Machine-learning estimates for possibly hypothetical materials (not calculations).

We ran ML-r2SCAN+rVV10 on a-Ge70Ga13As9Se8 (remark: a learned potential made the glass) and found that its density is 5.23 g/cm3.
When the Lu6 Np4 Pb5 Se6 Zn4 (001) surface (space group I4/mmm) is calculated with ML-r²SCAN, the surface energy per unit area is 0.47 J m⁻².
When Fe2 Ge5 Ni3 Ta2 Zr3 (space group Cm) is calculated with ML-r²SCAN, the intrinsic resistivity at 300 K is 96 uOhm cm.
We ran ML-r2SCAN+rVV10 on a-Te85Sb8Ge5Se2 (remark: a learned potential made the glass) and found that its density is 5.72 g/cm3.